Estimated by a model fitted to DFT

TiSi2(111) (Fddd)/orthorhombic InBr(010) stack
functional: ML-predicted r2SCAN+rVV10
remark: this method failed a lab check: work of separation
ideal work of separation: 0.54 J/m²

hexagonal MgTe(10-10)/rhombohedral Bi4Te3(10-14) stack
functional: ML-predicted r2SCAN+rVV10
ideal work of separation: 0.51 J/m²

orthorhombic PtSi(011)/hexagonal LaGa2(0001) stack
functional: ML-predicted r2SCAN+rVV10
ideal work of separation: 2.74 J/m²

tetragonal TaAs(001)/cubic PbTe(100) stack
functional: ML-predicted r2SCAN+rVV10
remark: this method failed a lab check: work of separation
ideal work of separation: 1.64 J/m²

orthorhombic BiInO3(010)/cubic CsPbF3(110) stack
functional: ML-predicted r2SCAN+rVV10
ideal work of separation: 0.78 J/m²

Ga(010) on MgWO4(−111) (wolframite structure)
functional: ML-predicted r2SCAN+rVV10
remark: this method failed a lab check: a work of adhesion's change between two substrates
ideal work of separation: 0.67 J/m²

Pbcn Mo2C(010) on Fm-3m Ir(111)
functional: ML-predicted r2SCAN+rVV10
ideal work of separation: 5.35 J/m²

B2 HoHg(100)/hexagonal Pt2B(0001) stack
functional: ML-predicted r2SCAN+rVV10
ideal work of separation: 4.14 J/m²

α-Tl(0001)/hexagonal MgB2(10-11) stack
functional: ML-predicted r2SCAN+rVV10
ideal work of separation: 1.11 J/m²

Pbcn FeAl3Si2(100) on P3121 IrGe4(10-11)
functional: ML-predicted r2SCAN+rVV10
ideal work of separation: 2 J/m²

tetragonal TiH2(101)/tetragonal Ir3Si(110) stack
functional: ML-predicted r2SCAN+rVV10
ideal work of separation: 4.04 J/m²

I-42d CuAlTe2(110) on Fm-3m Mg2Sn(110)
functional: ML-predicted r2SCAN+rVV10
ideal work of separation: 0.6 J/m²